Approximate values from a learned model for possibly hypothetical materials (not first-principles results):

We ran ML-r2SCAN on the (010) surface of Zn2CdGeS4 [Pmn21] (from the bulk band edges) and found that its ionization potential (IP) is 5.69 eV.

We ran ML-r2SCAN on the interface between crystalline AlCa and a-HfO₂ (remark: a learned potential made the glass) and found that its unrelaxed work of separation is 2.62 J/m2.

We ran ML-r2SCAN on Sc3PdPt2 [P-3m1] and found that its E_form is -1.19 eV atom⁻¹.

We ran ML-r2SCAN on the interface between AlZr and a-Al₂O₃, with 2 interfacial O atoms per nm² (remark: a learned potential made the glass; this method failed a lab check) and found that its metal gate effective work function is 3.74 eV.

When C₂H₉Br₂N₅ [P2₁/c] is calculated with ML-r²SCAN+rVV10, the electron effective mass is 3.6 m_0.

When the (001) La₄ZrN₅ surface [C2/m] is calculated with ML-r2SCAN, the work function is 2.31 eV.

When amorphous Si₂₄.₆Al₇B₃.₅O₆₄.₉ is calculated with ML-r²SCAN+rVV10 (remark: a learned potential made the glass), the E is 67 GPa.

When B incorporated on the F sublattice (B_F) in fluorite calcium fluoride is calculated with ML-DD-RSH-CAM (remark: further charges may be stable), the (0/1−) acceptor level above the valence band is 8.21 eV.

When the (101) SnGe₂Si surface [I4̄2d] (from the bulk band edges) is calculated with ML-HSE06, the ionization potential (IP) is 4.52 eV.

We ran ML-HSE06+SOC on In₀.₁₂₅Al₀.₈₁₂₅Ga₀.₀₆₂₅As₀.₈₇₅Sb₀.₁₂₅/In₀.₄₃₇₅Al₀.₀₆₂₅Ga₀.₅As, (001) orientation, at the in-plane lattice constant of AlP₀.₀₆₂₅Sb₀.₉₃₇₅ (remark: this method failed a lab check) and found that its conduction-band offset (In₀.₄₃₇₅Al₀.₀₆₂₅Ga₀.₅As minus In₀.₁₂₅Al₀.₈₁₂₅Ga₀.₀₆₂₅As₀.₈₇₅Sb₀.₁₂₅) is -0.73 eV.

When amorphous Ge₂₈.₅Ca₁₀O₅₀.₄N₁₁.₁ is calculated with ML-r2SCAN (remark: a learned potential made the glass), the static relative permittivity is 10.1.

We ran ML-r2SCAN on the (001) Sn₇Ta surface [I4/mmm] and found that its energy of oxygen adsorption with the regularized-restored SCAN (r²SCAN) functional is 0.50 eV.